These calculated values have been blurred a little, so none is exact

crystal; space group; case; functional; remark; result
w-aluminium nitride; -; Be_Al–Y_Al complex; approximate hybrid DFT (HSE06); the host may rearrange around Be_Al–Y_Al(+1); E_bind (Be_Al⁰ + Y_Al¹⁺ -> (Be_Al–Y_Al)¹⁺, positive if bound) 0.45 eV
wurtzite gallium(III) nitride; P63mc; Li_Ga–H_i complex; approximate hybrid DFT (HSE06); -; (0/1-) charge transition level below the CBM 2.4 eV
C; Fd-3m; S on C's site next to interstitial H; approximate hybrid DFT (HSE06); -; (0/1-) charge transition level above the VBM 5.41 eV
4H-SiC; P63mc; P on C's site next to a vacancy of Si; approximate hybrid DFT (HSE06); "P_C–v_Si(0) can rearrange into a lower defect; P_C–v_Si can rearrange into a lower defect; v_Si can rearrange into a lower defect"; E_bind (neutral pair from neutral constituents, positive if bound) 4.36 eV
indium gallium zinc oxide; P2/m; Mg_Zn–O_i complex, ordered alloy; approximate hybrid DFT (HSE06); -; E_bind (n-type limit, E_F = E_c, positive if bound) 0.29 eV
hafnium zirconate; Pc; Al_Hf–V_O complex, ordered alloy; approximate hybrid DFT (HSE06); -; (1-/3-) charge transition level above the VBM 5.07 eV
2H-WS2; P63/mmc; Nb on W's site next to O on S's site; approximate hybrid DFT (HSE06); -; E_bind (neutral pair from neutral constituents, positive if bound) -0.04 eV
anatase titania; -; diffusion of interstitial fluorine, 1+ charge state; approximate hybrid DFT (HSE06); At the highest saddle the closed shell isn't the lowest electronic state; migration barrier within the (0 0 1) plane 3.22 eV